* LuTaO4 (space group Pbcn), (120) surface, from the bulk band edges: ML-HSE06 E_vac − E_VBM 8.49 eV